Q: What does ML-r²SCAN give for CsVSbRu2 (space group I4/mmm)?
A: The shear elastic modulus is 25 GPa.

Q: What does ML-r²SCAN give for a (01-1)-oriented Ta3Mn4Co8Sn6Sb3O39 surface (space group P-1)?
A: The E_vac − E_VBM is 5.2 eV.

Q: What does ML-r²SCAN give for a (110)-oriented In6AsP5 surface (space group C222)?
A: The E_vac − E_VBM is 5.4 eV.

Task: estimate the ML-r2SCAN+D3 result for amorphous Sb14Se70Te16 (remark: a learned potential made the glass).
Answer: estimated energy gap excluding band tails 1.1 eV